Estimates, from a fitted model

ML-estimated volume per atom [Å³ per atom]:
Mo6InSe8 = 22
SiAgF6 = 13.0
Bi2YRb2LiO6 = 17.9
GaH11P2S2FeO10 = 10.1
PtBa2O3 = 17.5
Sb8S23 = 24
EuICl (Pnma) = 30
cubic Ti3As4 (I-43d) = 17.2
NiSm2Te5Cl2O13 = 16.5
V4Zn3As6O24 = 12.2
Ag3Li2F5 = 12.4
C10H14N10OTc2 = 11.1
trigonal GaRbCs2F6 (P-3m1) = 19.9
Cs2BeCl4 = 32
TlPS2 = 25
tetragonal RbNi2Te2 (I4/mmm) = 25
InZn2SbO6 = 11.5
PH3 = 13.8
Nb2C = 13.9
MgCuCa = 23
Ti4LiPH8O4 = 8.8
Na5TlO4 = 14.8
Ba2CaFe2S6 = 25
Re2SrH2O9 = 13.8
CsTmSe1.95O0.05 = 31
SiH7C2I3N2 = 17.5
EuO3 = 12.7
ReC2Br2O2 = 22
W0.4Au0.6As2 = 19.6
Eu6Br7 = 33
H8Na3O3S = 11.3
Nb6Cs8O19 = 21